Surrogate-model predictions

Formula	Method	Remark	Result
Mo-terminated Mo3Si(001) covered by Pb(001)	surrogate r2SCAN+rVV10	this method has passed no lab check, and failed one on pairs that react	work of separation (WoS) 2 J/m^2
hexagonal TiSe(10-10) on top of trigonal Ag2F(01-11)	surrogate r2SCAN+rVV10	-	work of interfacial separation 1.5 J/m^2
tetragonal ZrAl3(001) on top of tetragonal CuInSe2(110)	surrogate r2SCAN+rVV10	this method failed a lab check: work of separation	work of interfacial separation 1.3 J/m^2
tetragonal PtS(100) on top of InSe(0001) [P-6m2]	surrogate r2SCAN+rVV10	-	work of interfacial separation 0.7 J/m^2
C40 NbGe2(0001) on top of fcc Au(111)	surrogate r2SCAN+rVV10	-	work of interfacial separation 2.5 J/m^2
Fm-3m NbN(100) on I-4 Zr3Te(100)	surrogate r2SCAN+rVV10	-	work of interfacial separation 2.5 J/m^2
rhombohedral Zr3O(0001) on top of hexagonal CuAlO2(11-20)	surrogate r2SCAN+rVV10	this method failed a lab check: work of separation	work of interfacial separation 2.3 J/m^2
Fm-3m CoSi2(110) on Fm-3m Cu(100)	surrogate r2SCAN+rVV10	-	work of interfacial separation 3.3 J/m^2
hexagonal Nb3Te4(10-10) on top of hcp Lu(10-10)	surrogate r2SCAN+rVV10	-	work of interfacial separation 2.2 J/m^2
Fm-3m Th(100) on Pnma SrCaSn(100)	surrogate r2SCAN+rVV10	this method failed a lab check: work of separation	work of interfacial separation 1 J/m^2
tetragonal Bi2OS2(001) on top of tetragonal BaWO4(001)	surrogate r2SCAN+rVV10	-	work of interfacial separation 0.6 J/m^2
orthorhombic ZnSiN2(010) on top of monoclinic LuNbO4(010)	surrogate r2SCAN+rVV10	-	work of interfacial separation 2.3 J/m^2
rock-salt PaN(100) on top of cubic K2Pt(111)	surrogate r2SCAN+rVV10	this method failed a lab check: work of separation	work of interfacial separation 1.2 J/m^2
P-4m2 InGaAs2(100) [zincblende (110)] on I4/mmm PbF4(001)	surrogate r2SCAN+rVV10	-	work of interfacial separation 2.1 J/m^2
GaSe(0001) [P63/mmc] on top of orthorhombic Bi2O2S(110)	surrogate r2SCAN+rVV10	-	work of interfacial separation 0.3 J/m^2
cubic CsPbCl3(110) on top of perovskite NdRhO3(001)	surrogate r2SCAN+rVV10	-	work of interfacial separation 1.1 J/m^2